- Ag, dilute limit of In doping: ML-r2SCAN heat of solution with respect to the pure elemental solute -0.28 eV